Surrogate-model predictions

According to ML-r²SCAN+rVV10, cubic Mo3Si (110) deposited on monoclinic TaAs2 (20-1) has an interface separation energy of 3.48 J/m².
At the ML-r²SCAN+rVV10 level, tetragonal Nb5Te4 (100) deposited on cubic TmNiSb (110) (remark: this method failed a lab check: work of separation) shows an interface separation energy of 1.02 J/m².
According to ML-r²SCAN+rVV10, hexagonal Tm (0001) deposited on rhombohedral BaTiF6 (11-20) (remark: this method failed a lab check: work of separation) has an interface separation energy of 2.35 J/m².
According to ML-r²SCAN+rVV10, the Mg (0001)/VB (101) interface (remark: this method has passed no lab check, and failed one on pairs that react) has a work of interfacial separation per unit area of 2.43 J/m².
At the ML-r²SCAN+rVV10 level, orthorhombic Rh2S3 (010) deposited on cubic BN (110) shows an interface separation energy of 0.72 J/m².
At the ML-r²SCAN+rVV10 level, trigonal HfS2 (0001) deposited on tetragonal CaHCl (001) shows an interface separation energy of 0.23 J/m².
At the ML-r²SCAN+rVV10 level, cubic Nb (110) deposited on cubic Bi2Ru2O7 (111) shows an interface separation energy of 4.8 J/m².
At the ML-r²SCAN+rVV10 level, tetragonal FeNi (100) deposited on cubic TbMg (111) shows an interface separation energy of 3.18 J/m².
According to ML-r²SCAN+rVV10, cubic ScPt (110) deposited on hexagonal CaIn2P2 (10-10) (remark: this method failed a lab check: work of separation) has an interface separation energy of 0.97 J/m².
At the ML-r²SCAN+rVV10 level, cubic Nb3Te (111) deposited on trigonal Ti2O (0001) shows an interface separation energy of 4.07 J/m².
At the ML-r²SCAN+rVV10 level, F-43m BAs(100) on Fm-3m LuN(100) shows an interface separation energy of 2.6 J/m².
At the ML-r²SCAN+rVV10 level, P63/mmc MnBi(10-10) on P63/mcm Ti5Si3(10-10) shows an interface separation energy of 2.36 J/m².
According to ML-r²SCAN+rVV10, Fm-3m ThN(111) on Cmcm CrB(111) has an interface separation energy of 3.94 J/m².
At the ML-r²SCAN+rVV10 level, TaN (10-10) [P-62m] deposited on tetragonal TiAlN2 (001) [rock salt (100)] shows an interface separation energy of 4.02 J/m².
According to ML-r²SCAN+rVV10, cubic TbHg (111) deposited on hexagonal Ru (10-10) has an interface separation energy of 3.73 J/m².
At the ML-r²SCAN+rVV10 level, orthorhombic Y3Ge5 (010) deposited on trigonal NiTe2 (0001) shows an interface separation energy of 1.06 J/m².
According to ML-r²SCAN+rVV10, rhombohedral LiRhO2 (0001) deposited on monoclinic Sc2Si2O7 (110) has an interface separation energy of 0.85 J/m².
According to ML-r²SCAN+rVV10, the Ce (111)/OsB2 (110) interface (remark: this method has passed no lab check, and failed one on pairs that react) has a work of interfacial separation per unit area of 3.73 J/m².
At the ML-r²SCAN+rVV10 level, tetragonal Mo3B2 (110) deposited on hexagonal Nb4AlC3 (0001) shows an interface separation energy of 5.54 J/m².
At the ML-r²SCAN+rVV10 level, cubic Ti3AlN (110) deposited on rhombohedral LiRhO2 (10-14) (remark: this method failed a lab check: work of separation) shows an interface separation energy of 4.7 J/m².
According to ML-r²SCAN+rVV10, hexagonal Mo2GaC (10-10) deposited on cubic HoNiSb (110) (remark: this method failed a lab check: work of separation) has an interface separation energy of 1.93 J/m².
At the ML-r²SCAN+rVV10 level, trigonal PtTe2 (0001) deposited on cubic RbBr (100) (remark: this method failed a lab check: work of separation) shows an interface separation energy of 0.23 J/m².
According to ML-r²SCAN+rVV10, trigonal Ti3O (10-11) deposited on cubic Li (110) has an interface separation energy of 1.73 J/m².
At the ML-r²SCAN+rVV10 level, I4/mcm Ta2Ni(211) on Pm-3m BaMoO3(111) shows an interface separation energy of 3.58 J/m².
At the ML-r²SCAN+rVV10 level, P6/mmm NbB2(0001) on I4/mcm CuAl2(101) shows an interface separation energy of 4.15 J/m².
According to ML-r²SCAN+rVV10, orthorhombic Cu3Sn (001) deposited on orthorhombic BaMgF4 (010) (remark: this method failed a lab check: work of separation) has an interface separation energy of 0.31 J/m².
According to ML-r²SCAN+rVV10, tetragonal AgGaSe2 (110) deposited on hexagonal LaSeF (10-14) has an interface separation energy of 0.66 J/m².
At the ML-r²SCAN+rVV10 level, cubic Al (110) deposited on hexagonal ZrTe (10-11) shows an interface separation energy of 1.83 J/m².
According to ML-r²SCAN+rVV10, orthorhombic Zr3AlN (001) deposited on cubic LaH2 (111) has an interface separation energy of 1.67 J/m².
According to ML-r²SCAN+rVV10, orthorhombic BiVO4 (010) deposited on tetragonal CaWO4 (001) has an interface separation energy of 1.32 J/m².
According to ML-r²SCAN+rVV10, R-3m Sr2NBr(10-14) on Pm-3m CsPbF3(110) has an interface separation energy of 0.71 J/m².
At the ML-r²SCAN+rVV10 level, Fd-3m LuRh2(111) on Pnma BaCO3(100) (remark: this method failed a lab check: work of separation) shows an interface separation energy of 1.44 J/m².